Surrogate-model predictions

We ran ML-estimated r²SCAN+rVV10 on P-3m1 Sm2O2S(01-11) on Pnma MoO3(100) and found that its ideal work of separation (W_sep) is 0.82 J/m2.